Rough figures, taken from calculations and perturbed at random.

What does approximate r2SCAN (VASP, unrelaxed) give for the electron barrier height shift of the Si0.5Ge0.5/amorphous Ti0.33(Si,Ge)0.67 interface (sample 3) with Ga in place of Si at site 1 of layer 4 (neighboring atoms: 2 Ge and 2 Si)? 0.9 eV.
For an atom of boron inserted among 1 Ti, 2 Ge and 1 Si neighbours in a void of the amorphous Ti0.50(Si,Ge)0.50 contact film on Si0.5Ge0.5 (sample no. 4, site no. 3), we find the approximate r2SCAN (VASP, relaxed) electron barrier height shift to be about 0.1 eV.
Modelling the S-doped a-Ti0.50Si0.50 contact on Si (sample 18, dopant on Si site 2 in the film, next to 4 Si) with approximate HSE06+SOC, one finds that the electron barrier height shift is -0.85 eV.
For the Si0.5Ge0.5/amorphous Ti0.50(Si,Ge)0.50 interface (sample 15) with As in place of Si at site 1 of layer 1 (neighboring atoms: 3 Ge and 1 Si), the electron barrier height shift expected from approximate HSE06 (VASP, unrelaxed) is -0.69 eV.
The entry for Al for Ge in plane 1 (site 3, with 1 Ge and 3 Si as neighbours) at a contact of amorphous Ti0.50(Si,Ge)0.50 on Si0.5Ge0.5, sample 11 records the approximate r2SCAN (VASP, relaxed) electron barrier height shift as 0.7 eV.
